Machine-learning estimates, not calculations

{"formula": "GaP", "sg": "F-43m", "case": "Ta migration by the interstitial mechanism, zinc-blende, charge +2", "xc": "estimated HSE06 hybrid DFT", "migration barrier [eV]": 1.88}
{"formula": "bulk 2H-WS2", "case": "Ge_{i} diffusion, -2 charge state", "xc": "ML-estimated r2SCAN meta-GGA", "migration barrier [eV]": 1.12}